Ir(111) on an YTaO$_4$($\bar{1}$11) (M′-fergusonite structure) substrate; ML-r²SCAN+rVV10 with HSE06 band edges; electron barrier: 2.41 eV
Cu$_2$GeS$_2$Te$_2$Zn [C2], neutral V$_{\mathrm{S}}$, S-rich growth conditions; ML-r²SCAN+rVV10; formation energy: 2.30 eV
B2 NdHg(100) contact on monoclinic SrGa$_4$O$_7$(100); ML-r²SCAN+rVV10 with HSE06 band edges (remark: this method failed a lab check; 4f levels left out); electron barrier: 0.08 eV
titanium manganese germanide TiMn$_6$Ge$_6$ [P6/mmm]; ML-r2SCAN; plasma frequency: 2.04 eV
Fe$_9$IrSi$_4$ [R3m]; ML-PBEsol; shear modulus: 109 GPa
tungsten titanium vanadium oxide W$_4$Ti$_3$VO$_{12}$ [P$\bar{1}$]; ML-r²SCAN+U; mean electron effective mass: 7.5 m_e
C$_2$H$_9$N$_4$O$_5$P [P$\bar{1}$]; ML-r²SCAN+rVV10; mean electron effective mass: 5.8 m_e
Pd(111) on a TiO$_2$(100) (rutile structure) substrate; ML-r²SCAN+rVV10 with HSE06 band edges; electron barrier: 0.48 eV